Machine-learned estimates follow: all values approximate what the named method would give, and none is a calculation or measurement. Some random noise has been added.

The value we adopt for the ML-predicted HSE06 binding energy (neutral pair relative to its separate neutral parts, positive if bound) of interstitial W as a nearest neighbour of the Cr_i defect in bulk 2H-WS2 is 1.8 eV.
The ML-predicted r2SCAN+rVV10 prediction for the work of separation (relaxed, with the impurity staying on whichever surface gives the lower energy) of delafossite-type PtCoO2(11-20) covered first with C at a dose of 1.0e15 cm^-2 and then with Tl(0001) (remark: this method has passed no lab check, and failed one on pairs that react) is 0.4 J/m².
In the case of the complex formed when the Ni interstitial joins a complex of one vacancy and three N on adjoining lattice sites in silicon (remark: all defects neutral), the interstitial-to-cluster binding energy from ML-predicted HSE06 is about 1.9 eV.
ML-predicted HSE06 predicts the neutral-pair binding energy (positive when the pair is more stable than its separate neutral parts) for the nearest-neighbour pair of an extra Zn atom on the monolayer and an added H atom on top of the layer in monolayer MoSe2 to be 1.9 eV.
Evaluating the complex binding energy (sum of the two neutral formation energies minus that of the neutral pair) for the Ta interstitial and a single S atom replacing As side by side in InGaAs2 (P-4m2) with ML-predicted HSE06 gives 0.7 eV.
Result for Te at a site normally held by Si placed at the WNi4 (relaxed from COD 1523560)-on-Si(110) interface (remark: an idealized interface), ML-predicted r2SCAN level, interfacial dopant segregation energy: -2.0 eV.
We consider a complex of a single Mo interstitial and the Pt interstitial at nearest-neighbour separation in hexagonal La2O3 (remark: all defects neutral), for which the ML-predicted HSE06 defect-pair binding energy is 1.0 eV.
The table lists the ML-predicted HSE06 binding energy (drop in energy from two distant neutral defects to one neutral pair) for the Zr_i defect with Sc substituting for Si as its nearest neighbour in SiGe as 1.88 eV.
Density functional theory with ML-predicted HSE06 puts the defect-pair binding energy for a complex of interstitial Ni and an empty Te lattice site at nearest-neighbour separation in CdTe (remark: all defects neutral) at about 1.6 eV.
The short answer is that the ML-predicted HSE06 neutral binding energy (referenced to the two isolated neutral defects, positive if pairing is favoured) for the S interstitial and Si substituting for O in adjacent positions in the Hf0.5Zr0.5O2 in hafnia's polar orthorhombic form, with Hf and Zr in alternate (001) planes lattice is 2.95 eV.
